# ML estimates for materials that may not exist (not calculations)

ML-DFT (r2SCAN) predicts that LaAuGa3 (space group #107) has a predicted band gap of 0.00 eV.